Approximate values: calculated results with some random noise added.

In this work, the metastable (-1/-2) charge transition level below the CBM for the complex formed by a zinc vacancy and a zinc vacancy in InGaZnO4 (indium gallium zinc oxide) (P2/m, long-range-ordered alloy) (remark: v_Zn–v_Zn can rearrange into a lower defect) at the approximate HSE06 level is about 0.99 eV.
The value we adopt for the approximate HSE06 metastable (+1/0) charge transition level below the CBM of the complex formed by oxygen replacing nitrogen and oxygen replacing nitrogen in beta-trisilicon tetranitride is 2.95 eV.
Approximate HSE06 metastable (+3/+2) charge transition level below the CBM for the complex formed by titanium replacing silicon and fluorine replacing carbon in 4H-carborundum (P63mc): 2.33 eV.
The metastable (+1/0) charge transition level below the CBM obtained with approximate HSE06 for F on O's site next to Mg on Hf's site in monoclinic HfO2 (P21/c) (remark: the host may rearrange around F_O–Mg_Hf(+1)) is about 4.10 eV.
The metastable (-3/-4) charge transition level below the CBM obtained with approximate HSE06 for the complex formed by gallium replacing hafnium and gallium replacing hafnium in HfZrO4 (hafnium zirconate) (Pc, long-range-ordered alloy) (remark: some electrons of Ga_Hf–Ga_Hf(-4) may be the host's own) is 0.5 eV.
For C on O's site next to a vacancy of O in monoclinic HfO2 (P21/c), the approximate HSE06 metastable (+2/+1) charge transition level below the CBM is 3.64 eV.
The entry for the complex formed by nitrogen replacing oxygen and silver replacing zinc in wurtzite zinc monoxide (P63mc) records the approximate HSE06 metastable (+2/+1) charge transition level below the CBM as 1.47 eV.
This section concerns the complex formed by an oxygen vacancy and antimony replacing germanium in rutile germanium(IV) oxide (P42/mnm), whose metastable (+2/+1) charge transition level below the CBM in approximate HSE06 is about 2.88 eV.
For the metastable (-3/-4) charge transition level below the CBM of the complex formed by phosphorus replacing silicon and oxygen replacing nitrogen in β-trisilicon tetranitride (P63/m) (remark: some electrons of O_N–P_Si(-4) may be the host's own; O_N–P_Si(-4) may not be converged), approximate HSE06 yields 0.88 eV.
[approximate HSE06] The metastable (-1/-2) charge transition level below the CBM for the complex formed by a gallium vacancy and carbon replacing nitrogen in α-gallium mononitride (remark: C_N–v_Ga can rearrange into a lower defect) is 0.9 eV.
For the complex formed by a zirconium vacancy and phosphorus replacing silicon in zircon-type ZrSiO4 (remark: P_Si–v_Zr can rearrange into a lower defect), the metastable (-2/-3) charge transition level below the CBM at the approximate HSE06 level of theory is 5.07 eV.
For the complex formed by carbon replacing oxygen and carbon replacing oxygen in monoclinic zirconium(IV) oxide (remark: C_O–C_O(+6) may not be converged; a level of C_O–C_O may be missing), the metastable (+7/+6) charge transition level below the CBM at the approximate HSE06 level of theory is about 5.01 eV.
Q: What is the approximate HSE06 metastable (+3/+2) charge transition level below the CBM for the complex formed by a tellurium vacancy and aluminum replacing zinc in cubic zinc telluride (remark: Al_Zn–v_Te can rearrange into a lower defect)? A: 1.72 eV.
For nitrogen replacing oxygen in ferroelectric orthorhombic hafnium(IV) oxide (remark: the host may rearrange around N_O(+7); N_O(+7) may not be converged), the metastable (+7/+6) charge transition level below the CBM at the approximate HSE06 level of theory is about 4.4 eV.
Based on approximate HSE06, the metastable (+8/+7) charge transition level below the CBM for the complex formed by nitrogen in an interstitial position and sulfur replacing oxygen in baddeleyite-type hafnium(IV) oxide (remark: S_O–N_i(+8) may not be converged; S_O–N_i can rearrange into a lower defect; a level of S_O–N_i may be missing) is estimated at about 4.73 eV.
Evaluating the metastable (+2/+1) charge transition level below the CBM for the complex formed by an oxygen vacancy and nitrogen replacing oxygen in m-hafnium(IV) oxide with approximate HSE06 gives 4.3 eV.
The approximate HSE06 value of the metastable (+4/+3) charge transition level below the CBM for the complex formed by nitrogen replacing oxygen and fluorine replacing oxygen in hafnon (hafnium(IV) silicate) is 6.60 eV.
For the complex formed by indium replacing zinc and fluorine replacing oxygen in wurtzite zinc monoxide (P63mc), the metastable (+2/+1) charge transition level below the CBM at the approximate HSE06 level of theory is about -0.22 eV.
